Task: estimate the ML-r²SCAN+rVV10 result for strontium (001) in contact with CuAl2-structured ditantalum silicide (101) (remark: this method failed a lab check).
Answer: interface separation energy 1.82 J m⁻²

Task: estimate the ML-r²SCAN+rVV10 result for amorphous Zr46Sn30Hf15Ge9 oxide (remark: a learned potential made the glass).
Answer: density 6.30 g cm⁻³

Task: estimate the ML-r²SCAN+U result for monoclinic V₄Zn₃O₅F₁₃ [C2].
Answer: ΔEf -2.71 eV/atom

Q: What does ML-r²SCAN+rVV10 give for AgMg (110) in contact with Sr-ended orthorhombic perovskite-structured strontium stannate (010) (remark: this method failed a lab check)?
A: The interface separation energy is 0.84 J m⁻².

Q: What does ML-r²SCAN give for the (210) surface of Mg3Al2In3Si3BiO18 [P21]?
A: The E_vac − E_VBM is 6.42 eV.

Q: What does ML-r²SCAN give for orthorhombic Zn₂PtIrO₈ (zinc platinum iridium oxide) [Cmmm]?
A: The ΔEf is -0.88 eV/atom.

Q: What does ML-r²SCAN+rVV10 give for monoclinic Ba₂YPaS₆ (barium yttrium protactinium sulfide) [P2₁/c]?
A: The effective mass of electrons is 16.2 m₀.

Q: What does ML-r²SCAN+rVV10 with HSE06 band edges give for a B₁₃C₂ (01-12)/cadmium telluride (110) Schottky contact (remark: this method failed a lab check)?
A: The Schottky barrier height for electrons is 0.28 eV.